Estimates, from a fitted model

Columns: ML-estimated band-gap energy [eV]; ML-estimated formation enthalpy [eV/atom]; ML-estimated Young's modulus [gigapascals]; ML-estimated modulus of rigidity [GPa]; ML-estimated modulus of compression [gigapascals]
BiCuS₆Sb₂: 0.95, -0.29, 46, 18.9, 37.6
Cr0.97Sn0.03SiTe3: 0.39, -0.31, 46, 18.9, 36.0
Ag₃KSe₅Sm₂: 1.68, -1.26, 57, 22.2, 46.5
RuIr₀.₂Pt₀.₈O₄: 0.67, -0.91, 230, 88, 272
Tl2CdGeS3O: 2.31, -0.70, 33, 12.9, 30.7
Cd0.01Zn0.99S: 3.63, -1.05, 90, 32.3, 76
NbSCl3: 1.90, -1.31, 25, 9.4, 16.8
Si₀.₉N₀.₁: 0.87, -0.07, 160, 65, 100